Estimates for ideal, clean interfaces

[ML-predicted r²SCAN+rVV10] Pt(111) in contact with YSi(010) (remark: this method has passed no lab check, and failed one on pairs that react): ideal work of separation (W_sep) = 3.87 J/m²
[ML-predicted r²SCAN+rVV10] Au(001) on TiB(101) (FeB structure) (remark: this method has passed no lab check, and failed one on pairs that react): ideal work of separation (W_sep) = 3.12 J/m²